# Predictions of a model fitted to DFT for materials that may not exist (not first-principles results)

Calculations on Ti3TeS5 (Pmn21) with ML-r²SCAN+rVV10 yield a predicted E_gap of 0.00 eV.